According to ML-r2SCAN+rVV10, BiGa (P-3m1) has an rms electron group velocity at EF of 10 ×10⁵ m/s.